# Output of a DFT surrogate for possibly hypothetical materials

With ML-r2SCAN with HSE06 band edges, we obtain for hydrogen at an interstitial site (H(i)) in Ba2Nb2O7 (No. 36) (remark: further charges may be stable) an E_c − ε(0/-) of 0.24 eV.
Calculations on Li on Be's site in Be2TeSe (I-42d) with ML-HSE06 hybrid DFT (remark: further charges may be stable) yield an E_c − ε(0/-) of 2.70 eV.